ML-r2SCAN+D3 gives non-crystalline Se-S (32 at.% S, balance Se) (remark: a learned potential made the glass) a formation energy of 0.1 eV/atom. ML-r²SCAN gives amorphous La59Al29Ga12 oxide (remark: a learned potential made the glass) a formation energy of -3.3 eV/atom. ML-r²SCAN gives non-crystalline Mg-Si-Y-O (cation ratio Mg:Si:Y = 80:17:3) (remark: a learned potential made the glass) a formation energy of -2.9 eV/atom. ML-r2SCAN+D3 gives non-crystalline Te-Si-Sb-As (16 at.% Si, 13 at.% Sb and 4 at.% As, balance Te) (remark: a learned potential made the glass) a formation energy of 0.0 eV/atom. ML-r²SCAN gives non-crystalline Si-Al-Mg-La-O (cation ratio Si:Al:Mg:La = 48:21:18:13) (remark: a learned potential made the glass) a formation energy of -3.1 eV/atom. ML-r2SCAN+D3 predicts that amorphous Sb56Te44 (remark: a learned potential made the glass) has a formation energy of 0.0 eV/atom. ML-r2SCAN+D3 gives non-crystalline Te-Se-Si-As (15 at.% Se, 11 at.% Si and 9 at.% As, balance Te) (remark: a learned potential made the glass) a formation energy of 0.0 eV/atom. ML-r²SCAN gives non-crystalline Si19.7Ta10.9Al3.3La2.5O40.1N23.5 (remark: a learned potential made the glass) a formation energy of -2.2 eV/atom. ML-r2SCAN+D3 gives non-crystalline Se-Te-Ga-Ge (22 at.% Te, 11 at.% Ga and 9 at.% Ge, balance Se) (remark: a learned potential made the glass) a formation energy of -0.2 eV/atom. ML-r²SCAN predicts that non-crystalline Si-Sr-Sc-O (cation ratio Si:Sr:Sc = 81:10:9) (remark: a learned potential made the glass) has a formation energy of -3.0 eV/atom. ML-r²SCAN predicts that amorphous Si49Sc30Y21 oxide (remark: a learned potential made the glass) has a formation energy of -3.3 eV/atom. ML-r2SCAN+D3 predicts that non-crystalline Te-As-Si (30 at.% As and 7 at.% Si, balance Te) (remark: a learned potential made the glass) has a formation energy of 0.1 eV/atom. ML-r2SCAN+D3 gives non-crystalline Se-As-Te-Ge (13 at.% As, 11 at.% Te and 4 at.% Ge, balance Se) (remark: a learned potential made the glass) a formation energy of 0.0 eV/atom. ML-r2SCAN+D3 gives non-crystalline As-Se-Te-Si (37 at.% Se, 14 at.% Te and 9 at.% Si, balance As) (remark: a learned potential made the glass) a formation energy of 0.0 eV/atom. ML-r²SCAN predicts that amorphous As75La17Ti8 oxynitride with 33% N (remark: a learned potential made the glass) has a formation energy of -1.7 eV/atom. ML-r2SCAN+D3 predicts that non-crystalline Se-Ge-Sb (35 at.% Ge and 5 at.% Sb, balance Se) (remark: a learned potential made the glass) has a formation energy of -0.2 eV/atom. ML-r²SCAN gives amorphous Mg43Mn34Ta23 oxide (remark: a learned potential made the glass) a formation energy of -2.5 eV/atom. ML-r2SCAN+D3 gives non-crystalline Se-Ge-Te-Si-Ga (15 at.% Ge, 15 at.% Te, 9 at.% Si and 4 at.% Ga, balance Se) (remark: a learned potential made the glass) a formation energy of -0.2 eV/atom. ML-r²SCAN predicts that non-crystalline Si18.9Ta10.9Y6.6O40.7N22.9 (remark: a learned potential made the glass) has a formation energy of -2.3 eV/atom. ML-r²SCAN gives non-crystalline Sr-Sc-Si-O (cation ratio Sr:Sc:Si = 71:18:11) (remark: a learned potential made the glass) a formation energy of -3.1 eV/atom. ML-r²SCAN gives non-crystalline Al-Si-La-O (cation ratio Al:Si:La = 62:28:10) (remark: a learned potential made the glass) a formation energy of -3.1 eV/atom. ML-r2SCAN+D3 predicts that amorphous Sb9Ge7Se65Te19 (remark: a learned potential made the glass) has a formation energy of 0.0 eV/atom. ML-r2SCAN+D3 gives amorphous As62Si9Se29 (remark: a learned potential made the glass) a formation energy of 0.0 eV/atom. ML-r²SCAN predicts that non-crystalline Si29.2Sc9.2O40N21.5 (remark: a learned potential made the glass) has a formation energy of -2.4 eV/atom. ML-r²SCAN predicts that non-crystalline La16.5Si16Sr10.8O34.5N22.1 (remark: a learned potential made the glass) has a formation energy of -2.5 eV/atom. ML-r2SCAN+D3 gives amorphous Ge27Si9Sb8Se56 (remark: a learned potential made the glass) a formation energy of -0.2 eV/atom. ML-r²SCAN gives non-crystalline Si-La-Al-O (cation ratio Si:La:Al = 45:35:20) (remark: a learned potential made the glass) a formation energy of -3.3 eV/atom. ML-r2SCAN+D3 gives non-crystalline Ge-Se-Si-S (26 at.% Se, 12 at.% Si and 6 at.% S, balance Ge) (remark: a learned potential made the glass) a formation energy of -0.1 eV/atom. ML-r²SCAN predicts that amorphous Al70Ta20Sb10 oxide (remark: a learned potential made the glass) has a formation energy of -2.9 eV/atom. ML-r²SCAN predicts that non-crystalline Si19.7Y15.3Al4.3O44.3N16.4 (remark: a learned potential made the glass) has a formation energy of -2.8 eV/atom. ML-r2SCAN+D3 gives non-crystalline Te-Ge-Sb (27 at.% Ge and 12 at.% Sb, balance Te) (remark: a learned potential made the glass) a formation energy of 0.0 eV/atom. ML-r²SCAN gives amorphous Se84La16 oxynitride with 36% N (remark: a learned potential made the glass) a formation energy of -1.3 eV/atom.